Estimates, from a fitted model

# ML-estimated heat of formation [eV atom⁻¹]; ML-estimated average volume per atom [Å³ per atom]; ML-estimated thermal conductivity [W/mK]
Na2ZnF4: -2.88 12.5 2.6
FeAg4O3: -0.57 14.4 1.8
CsLa: 0.07 65 7.0
Na5Ga3Ag6Te6S4: -0.60 25 0.39
Mn3Pb2Au6F32: -1.68 15.1 0.9
Li3Cr2As5: -0.43 17.8 2.9
La(SeO3)F: -2.67 15.1 1.7
Pd3S4: -0.33 18.7 8
Yb6CeTa3O18: -3.61 12.7 2.6
As0.3HfP0.9: -1.28 18.8 8
Sr2As: -1.04 32 1.5
NdScTe3: -1.55 30 1.0
Immm Ca2FeN3: -0.90 13.8 6.2
AlO: -2.82 12.2 23
Ta4K2O11: -2.98 14.0 2.7
GeB3: -0.03 10.7 35